Formula & Space group & Case & Theory & Remark & Result \\
\hline
Ag6Ti9Sr12Ge13 & No. 25 & Ti/Ge site exchange, charge: 0 & ML-r2SCAN & - & energy required to interchange two atoms on nearby lattice sites 1.72 eV \\
InP(110)/Ba2PdF6(100) & - & - & ML-r2SCAN+rVV10 with HSE06 band edges & - & valence band offset Ev(InP) − Ev(Ba2PdF6) 2.81 eV \\
LaAlO3/LaSc0.5Al0.5O3 heterostructure grown on NaTa0.5Sb0.5O3(001) & - & - & an ML model of a dielectric-dependent hybrid+SOC & this method failed a lab check & valence band offset Ev(LaAlO3) − Ev(LaAl0.5Sc0.5O3) 0.02 eV \\
Au & No. 194 & Ge as a dilute alloying solute & ML-r2SCAN & - & solution enthalpy referenced to the pure solute element 0.58 eV \\
HfSi2 on 4H-SiC(000-1) & - & - & ML-r2SCAN & - & specific interfacial energy 1.71 J/m2 \\
HgMgTeS & R3m & (0001) surface, from the bulk band edges & ML-HSE06 & - & IP 5.38 eV \\
Hf5Ga3/InGaP2(110) interface & - & - & ML-r2SCAN with HSE06 band edges & this method failed a lab check & n-type Schottky barrier height 0.74 eV \\
amorphous Zr0.87Ga0.13O1.935 & - & - & ML-r2SCAN with HSE06's shift & a learned potential made the glass; this method failed a lab check & predicted band gap energy by the Tauc method 5.10 eV \\
Ba2CaAsN & P63/mmc & - & ML-HSE06 & - & electronic contribution to the dielectric constant 7.73 \\
Br-doped Ag at 800 K & - & - & ML-r2SCAN & - & GB segregation free energy -0.50 eV \\
ZnS & No. 216 & point defect N_{S} & ML-HSE06 & further charges may be stable & ε(0/-) − Ev 0.36 eV \\
β-Al0.75Ga1.25O3/β-Al0.5In0.25Ga1.25O3 on β-AlIn0.25Ga0.75O3(001) & - & - & an ML model of a dielectric-dependent hybrid+SOC & this method failed a lab check & valence band offset Ev(β-Al0.75Ga1.25O3) − Ev(β-Al0.5In0.25Ga1.25O3) -0.12 eV \\